{"compound": "Sc4UFeCuO12", "space_group": "R-3", "method": "ML-r2SCAN+U", "magnetization [T]": 0.182}
{"compound": "Hf2In13Ga4Ni4B3", "space_group": "Amm2", "method": "ML-r²SCAN", "magnetization [T]": 0.013}
{"compound": "EuCo2Al9", "space_group": "P6/mmm", "method": "ML-r²SCAN", "magnetization [T]": 0.398}
{"compound": "K16Cu3Se17Br2", "space_group": "P-1, #2", "method": "ML-r²SCAN", "magnetization [T]": 0.010}